Output of a DFT surrogate for materials that may not exist (not calculations):

[ML-r²SCAN+rVV10] Pb(001) on Mo-ended Mo3Si(110) (A15 structure) (remark: this method failed a lab check): equilibrium contact angle = 0 °
[ML-r²SCAN+rVV10] Ag(111) on YSi(010) (CrB structure) (remark: this method failed a lab check): equilibrium contact angle = 60 °
[ML-r²SCAN+rVV10] Pt(001) on Co-terminated CoSi(111) (remark: this method failed a lab check): equilibrium contact angle = 43 °
[ML-r²SCAN+rVV10] Pt(111) on diamond-type C(111) (remark: this method failed a lab check): equilibrium contact angle = 91 °